Surrogate-model predictions

At the ML-estimated r2SCAN+rVV10 level, the Im-3m Na (110)/Pm-3m ScAl3 (100) interface shows a work of separation per unit area of 1 J m⁻².

According to ML-estimated r2SCAN+rVV10, the P-3m1 Co2AlSi2 (0001)/P6/mmm YSi2 (11-20) interface has a work of separation per unit area of 2.4 J m⁻².

At the ML-estimated r2SCAN+rVV10 level, the Cmc2_1 Si2N2O (110)/P4/nmm LaCuOSe (101) interface shows a work of separation per unit area of 1.3 J m⁻².

According to ML-estimated r2SCAN+rVV10, the Pm-3m PrMg (110)/Fm-3m Co2FeAl (110) interface has a work of separation per unit area of 3 J m⁻².

According to ML-estimated r2SCAN+rVV10, P63/m Si3N4(10-10) on F-43m BAs(110) has a work of separation per unit area of 1.6 J m⁻².

At the ML-estimated r2SCAN+rVV10 level, the Fd-3m Ti2C (100)/Fm-3m GeTe (110) interface (remark: this method failed a lab check: work of separation) shows a work of separation per unit area of 2 J m⁻².

At the ML-estimated r2SCAN+rVV10 level, P6/mmm SrPd5(10-10) on I41/a SrZnF4(101) (remark: this method failed a lab check: work of separation) shows a work of separation per unit area of 1.3 J m⁻².

At the ML-estimated r2SCAN+rVV10 level, the I4/mcm Mo5Ge3 (101)/I4/mmm NbPd3 (112) interface shows a work of separation per unit area of 3.9 J m⁻².

According to ML-estimated r2SCAN+rVV10, the Cmcm HfSi2 (021)/Pm-3m CsCl (110) interface (remark: this method failed a lab check: work of separation) has a work of separation per unit area of 0.3 J m⁻².

At the ML-estimated r2SCAN+rVV10 level, the Pm-3m HfRu (111)/Fm-3m Rh2P (110) interface shows a work of separation per unit area of 4.2 J m⁻².

At the ML-estimated r2SCAN+rVV10 level, the I4_1/amd Sn (110)/P6_3/mmc Pr (0001) interface shows a work of separation per unit area of 2.3 J m⁻².

According to ML-estimated r2SCAN+rVV10, P-6m2 LiPd(10-11) on I4/m Nb4N5(100) has a work of separation per unit area of 2 J m⁻².

At the ML-estimated r2SCAN+rVV10 level, P63/mmc TaS2(0001) on Pmmn Ag3Sn(100) shows a work of separation per unit area of 1 J m⁻².

At the ML-estimated r2SCAN+rVV10 level, the I4/mcm Ta2Si (101)/P6_3/mmc Hf (10-10) interface shows a work of separation per unit area of 4.1 J m⁻².

At the ML-estimated r2SCAN+rVV10 level, the Fm-3m Cu (111)/Fm-3m KI (100) interface (remark: this method failed a lab check: work of separation) shows a work of separation per unit area of 0.4 J m⁻².

According to ML-estimated r2SCAN+rVV10, the Fm-3m NbC (100)/P-43m Cu3VSe4 (110) interface (remark: this method failed a lab check: work of separation) has a work of separation per unit area of 1 J m⁻².

According to ML-estimated r2SCAN+rVV10, the I4/mcm Nb5Si3 (100)/P4/nmm AcOBr (001) interface (remark: this method failed a lab check: work of separation) has a work of separation per unit area of 0.4 J m⁻².

At the ML-estimated r2SCAN+rVV10 level, the Sb (0001)–fluorite-structured SrF2 (110) interface (remark: this method failed a lab check: a work of adhesion's change between two substrates) shows an interface separation energy of 0.2 J m⁻².

At the ML-estimated r2SCAN+rVV10 level, Fd-3m Si(111) on I41/a AgTcO4(112) shows a work of separation per unit area of 2.3 J m⁻².

At the ML-estimated r2SCAN+rVV10 level, the Im-3m Li (110)/I4/mcm Zr2Ni (110) interface shows a work of separation per unit area of 1.9 J m⁻².

At the ML-estimated r2SCAN+rVV10 level, the P-6m2 WN (10-10)/C2/m Ga4GeO8 (001) interface (remark: this method failed a lab check: work of separation) shows a work of separation per unit area of 1 J m⁻².

At the ML-estimated r2SCAN+rVV10 level, the Sr (111)–SiC (11−20) (4H type) interface (remark: this method failed its lab check) shows an interface separation energy of 2.1 J m⁻².

At the ML-estimated r2SCAN+rVV10 level, the P6_3/mmc Nd (0001)/Pm-3m ZrRh3 (110) interface shows a work of separation per unit area of 3.9 J m⁻².

At the ML-estimated r2SCAN+rVV10 level, P-3m1 Co2AlSi2(0001) on R32 Ni3S2(10-11) shows a work of separation per unit area of 1.7 J m⁻².

At the ML-estimated r2SCAN+rVV10 level, the Pm-3m YZn (100)/I4_1/amd Zr9S2 (001) interface shows a work of separation per unit area of 3.2 J m⁻².

At the ML-estimated r2SCAN+rVV10 level, the Pt (001)–FeSi-structured RhSi (110) interface (remark: this method has passed no lab check, and failed one on pairs that react) shows an interface separation energy of 4.1 J m⁻².

According to ML-estimated r2SCAN+rVV10, Fm-3m Pd(100) on Pm-3m TiIr3(111) has a work of separation per unit area of 4.4 J m⁻².

At the ML-estimated r2SCAN+rVV10 level, the Cu (001)–CuAl2-structured Ta2Si (112) interface (remark: this method has passed no lab check, and failed one on pairs that react) shows an interface separation energy of 3.6 J m⁻².

At the ML-estimated r2SCAN+rVV10 level, C2/m BiSe2(100) on Pm-3m UO3(100) shows a work of separation per unit area of 0.6 J m⁻².

At the ML-estimated r2SCAN+rVV10 level, the Fm-3m NdSe (100)/Pnnm CaCl2 (010) interface (remark: this method failed a lab check: work of separation) shows a work of separation per unit area of 0.6 J m⁻².

At the ML-estimated r2SCAN+rVV10 level, the Pm-3m CsBr (110)/Pnma GeS (100) interface shows a work of separation per unit area of 0.3 J m⁻².

According to ML-estimated r2SCAN+rVV10, the Pm-3m RuAl (110)/Fm-3m ScAs (100) interface has a work of separation per unit area of 2.5 J m⁻².